Ba2InTaO6 in Fm-3m / ML-r²SCAN+rVV10, averaged at 300 K / avg. mh* 2.00 m_e
monoclinic Zr₂Gd₂N₃ in C2/m / ML-r2SCAN / K0 152 GPa
orthorhombic Pb₂MgO₅ in Cmcm / ML-r²SCANh / high-frequency dielectric constant 4.45
Ni2HfGeSe6 in Fdd2 / ML-r2SCAN / predicted band-gap energy 0.32 eV
TaVGa2Sn2O12 in Cm, at 300 K / ML-r²SCAN+U / isotopically pure lattice thermal conductivity 6.5 W m-1 K-1
Zn4Te3S in P-421m, S on Zn's site / ML-r²SCAN with HSE06 band edges (remark: further charges may be stable) / donor level (+1/0) above Ev 0.12 eV
AsOF in P212121 / ML-optB86b-vdW / formation enthalpy -1.66 eV per atom
Ti8V2Co in C2/m / ML-r2SCAN / formation enthalpy -0.01 eV per atom